According to ML-r2SCAN meta-GGA, Mn4RhPt (space group P4/mmm) has a magnetization of 0.007 T.
According to ML-r2SCAN with HSE06 band edges, Ru_{Ti} in TiCa2O4 (space group Pnma) (in the growth limit that most favours this defect) (remark: further charges may be stable) has a defect formation energy at the valence band maximum (q = +1) of -1.73 eV.
According to ML-r2SCAN with spin–orbit coupling, Cu5LiCl6 (space group P1) has a bandgap (r2SCAN, SOC included) of 1.46 eV.
According to ML-r2SCAN meta-GGA, FeKCs2H6 (space group P-3m1) has a me* (∥ ab) of 4.7 m₀.